Machine-learning estimates, not calculations

Compound	Theory	Remark	Work of separation [J/m^2]
IrSi(101) on top of TaO₂(100)	surrogate r2SCAN+rVV10	-	1.6
Ti₂N(210) on top of BaMg₂Bi₂(101̄1)	surrogate r2SCAN+rVV10	this method failed a lab check: work of separation	1.5
ThNi₂(101̄1) on top of Re(101̄0)	surrogate r2SCAN+rVV10	-	4.1
Ca₂GeO₄(010) on top of CuAlS₂(101)	surrogate r2SCAN+rVV10	-	1.7
HfN(100) on top of Ba₂Nb₅O₉(001)	surrogate r2SCAN+rVV10	-	1.7
HfGeTe₄(010) on top of MoO₃(100)	surrogate r2SCAN+rVV10	-	0.2
TiAl₃(001) on top of MgPd(110)	surrogate r2SCAN+rVV10	-	2.8
Al3Sc(111) on In2O3(11−20) (corundum structure)	surrogate r2SCAN+rVV10	this method failed a lab check: a work of adhesion's change between two substrates	2.3
Ag(100) on top of SrTl(110)	surrogate r2SCAN+rVV10	-	1.7
B₆P(0001) on top of MgO₂H₂(0001)	surrogate r2SCAN+rVV10	-	0.3
YPt₃(110) on top of LaRh(010)	surrogate r2SCAN+rVV10	-	3.7
Pb₂O₃(100) on top of ilmenite-type CaSnO₃(101̄4)	surrogate r2SCAN+rVV10	-	1.1
TiN(001) on ReO3(110) (rhenium trioxide structure)	surrogate r2SCAN+rVV10	this method has passed no lab check, and failed one on pairs that react	1.5
RuB₂(001) on top of RbBr(100)	surrogate r2SCAN+rVV10	this method failed a lab check: work of separation	0.7
MoP(101̄0) on top of HfSi₂(010)	surrogate r2SCAN+rVV10	-	3.4
Fm-3m Pt(100) on P4/mmm K2PdCl4(111)	surrogate r2SCAN+rVV10	this method failed a lab check: work of separation	0.9